Estimated by a model fitted to DFT

Compound & Theory & Remark & Interface separation energy [J/m2] \\
\hline
film of I4/mcm V₅Si₃ (110) on Fm3̄m Pd (111) & ML-predicted r2SCAN+rVV10 & - & 5 \\
film of P3̄m1 Ti₂O (0001) on Pca2₁ HfO₂ (100) & ML-predicted r2SCAN+rVV10 & this method failed a lab check: work of separation & 3.18 \\
film of Fm3̄m PtIn₂ (111) on P3̄m1 SrMg₂As₂ (0001) & ML-predicted r2SCAN+rVV10 & this method failed a lab check: work of separation & 1.57 \\
Pm-3m HoMg(100) on Fd-3m Si(110) & ML-predicted r2SCAN+rVV10 & this method failed a lab check: work of separation & 3.21 \\